Machine-learning estimates, not calculations

Calculations on B at a site normally held by Hf in the first coordination shell of the Fe_i defect in monoclinic HfO2 [P21/c] with ML-estimated HSE06 (remark: shallow levels aren't counted) yield a -2/-3 charge-state transition energy above the VBM of 5.33 eV.